Machine-learning estimates, not calculations

Crystal  Theory  Remark  Work of separation [J/m²]
NaCl-type ThGe(100) grown on trigonal CaMg2N2(10-11)  ML-predicted r2SCAN+rVV10  this method failed a lab check: work of separation  0.8
rhombohedral RbSmO2(0001) grown on rhombohedral SrNiF6(11-20)  ML-predicted r2SCAN+rVV10  -  1.3
hexagonal Zr(10-11) grown on orthorhombic RuB2(001)  ML-predicted r2SCAN+rVV10  -  5.1
film of Sr(111) on wurtzite-structured AlN(10−10)  ML-predicted r2SCAN+rVV10  this method failed its lab check  1.6
orthorhombic Ti6Ge5(010) grown on orthorhombic CaTiO3(100)  ML-predicted r2SCAN+rVV10  this method failed a lab check: work of separation  1.9
film of Mg(0001) on rutile-structured RuO2(110)  ML-predicted r2SCAN+rVV10  this method has passed no lab check, and failed one on pairs that react  3.3